Surrogate-model predictions

{"formula": "P6₃/mmc NiSb(101̄0) covered by Fm3̄m Co₂MnGe(111)", "xc": "surrogate r2SCAN+rVV10", "work of separation [J/m²]": 2.89}